Surrogate-model predictions for possibly hypothetical materials.

Crystal, Space group, Theory, Shear modulus μ [GPa]
WRh4Zn3, P4/mmm, ML-DFT-r2SCAN, 89
Cs3SbO3, P213, ML-r2SCAN+rVV10, 8.8
PrTi5In2N3, I4122, ML-DFT-PBEsol, 76
YPd8Pt19Ag8, C2/m, ML-DFT-r2SCAN, 58
Ti2Pt, I4/mmm, ML-DFT-r2SCAN, 77
Sc3AlW8C12, Pmmm, ML-DFT-PBEsol, 203
La2NiMo, Amm2, ML-DFT-r2SCAN, 15.2
La2SnS5, Pbam, ML-DFT-r2SCAN, 38.6
MgSc7Co2Ag, P3m1, ML-DFT-r2SCAN, 25.3
Na2HAsO4·H2O, P-1, ML-DFT-r2SCAN, 19.8
FeNi4H, R-3m, ML-DFT-r2SCAN, 85
AuYIn6, P4/mmm, ML-r2SCAN+rVV10, 14.1